According to ML-PBEsol, a Ti$_2$Cr$_5$Fe$_5$(010) slab [Immm] has a work function of 4.59 eV. According to ML-r²SCAN on a learned potential's paths, interstitial strontium (Sr$_\text{i}$) diffusion in Sr$_2$ZnCd$_2$Sn$_3$O$_{11}$ [I$\bar{4}$] (ion charge: 1, path: the easiest) has a migration barrier of 0.86 eV. According to ML-r²SCAN+rVV10, a MgLaHgTe$_3$(100) slab [Pnma] has a surface energy of 0.42 J/m². According to an ML model of the study of adsorption in HSE06+D4 (starting from r²SCAN's structures), a Sc$_2$P$_2$Se$_6$(100) slab [P2$_1$/c] has an adsorption energy of H by HSE06+D4 of 0.74 eV. At the ML-r²SCAN with HSE06's shift level, Ga$_{31}$Ag$_{16}$Se$_{53}$ glass (at.%) (remark: a learned potential made the glass; this method failed a lab check) shows a predicted Tauc gap of 1.37 eV. At the ML model of a dielectric-dependent hybrid + SOC level, the La$_{0.5}$Y$_{0.5}$GaO$_3$/SrHf$_{0.75}$Sn$_{0.25}$O$_3$ heterojunction on a (001) KNbO$_3$ substrate (remark: this method failed a lab check) shows a hole barrier from the first layer into the second of 0.50 eV. At the ML-r2SCAN level, the amorphous SiO$_2$/HfO$_2$ interface modified by an oxide layer of 75 at.% Nb and 25 at.% In on a cation basis (remark: a learned potential made the glass; this method failed a lab check; the HfO2 is largely crystalline) shows a threshold shift of -0.177 V. At the ML-r2SCAN level, TlNbF$_6$ [R$\bar{3}$m] shows a hole mass of 1.72 m_e. At the ML-r²SCAN+rVV10 level, a TiNbB$_4$(30$\bar{3}$1) slab [P6/mmm] shows a surface energy of 3.23 J/m². According to ML-r2SCAN, (TeO$_2$)$_{0.823}$(Bi$_2$O$_3$)$_{0.143}$(TiO$_2$)$_{0.034}$ glass (remark: a learned potential made the glass) has a static dielectric constant of 24.1. According to ML-r2SCAN, MnGaSi [Imma] has a shear modulus of 93 GPa. At the ML-HSE06 + SOC level, the Si$_{0.71875}$Ge$_{0.28125}$/Si$_{0.90625}$Sn$_{0.09375}$ heterojunction on a (001) In$_{0.4375}$Ga$_{0.5625}$P substrate (remark: this method failed a lab check) shows a hole barrier from the first layer into the second of 0.03 eV.